LaNi$_{3}$Pd$_{2}$(11$\bar{2}$1) surface (P6/mmm, #191) by an ML model of the study of adsorption in HSE06+D4 (starting from r²SCAN's structures) → E$_{ads}$(N) from HSE06+D4 -0.9 eV
amorphous Se95Sr5 oxynitride with 83% N by ML-r²SCAN with HSE06's shift (remark: a learned potential made the glass; this method failed a lab check) → predicted optical band gap E$_{g}$ from the Tauc plot 2.8 eV
Sr$_{4}$Pb$_{3}$ZrO$_{12}$ (P$\bar{1}$, #2) by ML-r2SCAN → effective mass (holes) 2.1 m_0
BaLa$_{3}$Al$_{14}$Ag$_{14}$ (R$\bar{3}$m, #166) by ML-r2SCAN → electrical resistivity at 300 K 30 μΩ·cm